Machine-learning estimates, not calculations

- Ir(001) on CaSnO3(001) (orthorhombic perovskite structure): surrogate r2SCAN+rVV10 (remark: this method failed a lab check: a work of adhesion's change between two substrates) work of separation 2.24 J m-2
- cubic Pt(111)/tetragonal PbBrF(001) junction: surrogate r2SCAN+rVV10 (remark: this method failed a lab check: work of separation) work of separation 0.67 J m-2
- cubic TaC(100)/cubic Pb(100) junction: surrogate r2SCAN+rVV10 work of separation 1.03 J m-2
- cubic YB12(110)/cubic Cu(110) junction: surrogate r2SCAN+rVV10 work of separation 3.27 J m-2
- hexagonal Ti2GaN(0001)/cubic LaPd3(110) junction: surrogate r2SCAN+rVV10 work of separation 4.19 J m-2
- rhombohedral PdCoO2(0001)/tetragonal Ta2B(101) junction: surrogate r2SCAN+rVV10 work of separation 5.37 J m-2
- P63/mmc Be(0001) on F-43m CdTe(111)A: surrogate r2SCAN+rVV10 (remark: this method failed a lab check: work of separation) work of separation 0.61 J m-2
- Ibam Ba2ZnAs2(110) on P-3m1 Nd2O3(0001): surrogate r2SCAN+rVV10 work of separation 0.52 J m-2
- rhombohedral PdCoO2(0001)/tetragonal NbPd3(001) junction: surrogate r2SCAN+rVV10 work of separation 5.57 J m-2
- I4/mmm TaNi2(001) on Im-3m Ta(100): surrogate r2SCAN+rVV10 work of separation 4.73 J m-2
- rhombohedral Bi3Se4(0001)/tetragonal Dy2O2Te(101) junction: surrogate r2SCAN+rVV10 (remark: this method failed a lab check: work of separation) work of separation 0.45 J m-2
- Fm-3m Au(111) on Fm-3m NaI(100): surrogate r2SCAN+rVV10 (remark: this method failed a lab check: work of separation) work of separation 0.47 J m-2